According to ML-HSE06 + spin-orbit coupling, the junction between Ga0.1875In0.8125As and InP0.5As0.5 grown on InP(110) (remark: this method failed a lab check) has an electron barrier from the first layer into the second of 0.2 eV. At the ML-HSE06 + spin-orbit coupling level, In0.0625Al0.9375Sb/GaSb on InAs(110) (remark: this method failed a lab check) shows an electron barrier from the first layer into the second of -0.3 eV.